ML-HSE06+SOC predicts that the junction between Ga₀.₃₁₂₅In₀.₆₈₇₅Sb and Al₀.₁₈₇₅In₀.₈₁₂₅Sb, strained to In₀.₂₅Al₀.₇₅Sb (001) (remark: this method failed a lab check) has an E_c(In₀.₈₁₂₅Al₀.₁₈₇₅Sb) - E_c(In₀.₆₈₇₅Ga₀.₃₁₂₅Sb) of 0.28 eV.

ML-HSE06+SOC gives the junction between Ga₀.₀₆₂₅In₀.₉₃₇₅As and AlSb, strained to In₀.₃₇₅Al₀.₆₂₅As (001) (remark: this method failed a lab check) an E_c(AlSb) - E_c(In₀.₉₃₇₅Ga₀.₀₆₂₅As) of 0.94 eV.

ML-HSE06+SOC gives the junction between GaSb₀.₁₈₇₅As₀.₈₁₂₅ and Hg₀.₂₅Cd₀.₇₅S₀.₄₃₇₅Se₀.₅₆₂₅, strained to In₀.₃₇₅Al₀.₆₂₅As (001) (remark: this method failed a lab check) an E_c(Hg₀.₂₅Cd₀.₇₅S₀.₄₃₇₅Se₀.₅₆₂₅) - E_c(GaAs₀.₈₁₂₅Sb₀.₁₈₇₅) of -0.60 eV.

ML-HSE06+SOC gives the junction between GaP₀.₁₂₅As₀.₈₇₅ and Zn₀.₂₅Cd₀.₃₇₅Mg₀.₃₇₅S, strained to Ge (110) (remark: this method failed a lab check) an E_c(Zn₀.₂₅Cd₀.₃₇₅Mg₀.₃₇₅S) - E_c(GaAs₀.₈₇₅P₀.₁₂₅) of -0.12 eV.

ML-HSE06+SOC gives the junction between CdSe₀.₄₃₇₅S₀.₅₆₂₅ and Ga₀.₅₆₂₅Al₀.₄₃₇₅Sb, strained to Zn₀.₂₅Cd₀.₇₅Se (001) (remark: this method failed a lab check) an E_c(Al₀.₄₃₇₅Ga₀.₅₆₂₅Sb) - E_c(CdS₀.₅₆₂₅Se₀.₄₃₇₅) of 1.05 eV.

ML-HSE06+SOC predicts that the junction between Ga₀.₁₈₇₅In₀.₈₁₂₅As and In₀.₃₁₂₅Al₀.₅Ga₀.₁₈₇₅Sb, strained to InP (001) (remark: this method failed a lab check) has an E_c(In₀.₃₁₂₅Al₀.₅Ga₀.₁₈₇₅Sb) - E_c(In₀.₈₁₂₅Ga₀.₁₈₇₅As) of 1.01 eV.

ML-HSE06+SOC predicts that the junction between AlP and Al₀.₅₆₂₅Ga₀.₄₃₇₅As₀.₄₃₇₅Sb₀.₅₆₂₅, strained to GaAs (001) (remark: this method failed a lab check) has an E_c(Al₀.₅₆₂₅Ga₀.₄₃₇₅As₀.₄₃₇₅Sb₀.₅₆₂₅) - E_c(AlP) of 0.52 eV.

ML-HSE06+SOC gives the junction between InAs and Al₀.₁₈₇₅Ga₀.₈₁₂₅As₀.₁₂₅Sb₀.₈₇₅, strained to GaSb (001) (remark: this method failed a lab check) an E_c(Al₀.₁₈₇₅Ga₀.₈₁₂₅As₀.₁₂₅Sb₀.₈₇₅) - E_c(InAs) of 0.89 eV.

ML-HSE06+SOC gives the junction between GaAs and In₀.₀₆₂₅Al₀.₅₆₂₅Ga₀.₃₇₅As₀.₇₅P₀.₂₅, strained to GaAs (001) (remark: this method failed a lab check) an E_c(In₀.₀₆₂₅Al₀.₅₆₂₅Ga₀.₃₇₅As₀.₇₅P₀.₂₅) - E_c(GaAs) of 0.23 eV.

ML-HSE06+SOC gives In0.5Ga0.5As0.8125P0.1875/Zn0.1875Cd0.8125S on GaAs(110) (remark: this method failed a lab check) an E_c(Zn₀.₁₈₇₅Cd₀.₈₁₂₅S) - E_c(In₀.₅Ga₀.₅As₀.₈₁₂₅P₀.₁₈₇₅) of -0.21 eV.

ML-HSE06+SOC predicts that the junction between In₀.₆₈₇₅Ga₀.₃₁₂₅As₀.₆₈₇₅Sb₀.₃₁₂₅ and Al₀.₁₈₇₅In₀.₈₁₂₅As, strained to InAs₀.₆₂₅P₀.₃₇₅ (110) (remark: this method failed a lab check) has an E_c(In₀.₈₁₂₅Al₀.₁₈₇₅As) - E_c(In₀.₆₈₇₅Ga₀.₃₁₂₅As₀.₆₈₇₅Sb₀.₃₁₂₅) of 0.03 eV.

ML-HSE06+SOC predicts that the junction between GaSb₀.₃₇₅As₀.₆₂₅ and GaSb₀.₅₆₂₅As₀.₄₃₇₅, strained to Ge (001) (remark: this method failed a lab check) has an E_c(GaAs₀.₄₃₇₅Sb₀.₅₆₂₅) - E_c(GaAs₀.₆₂₅Sb₀.₃₇₅) of 0.10 eV.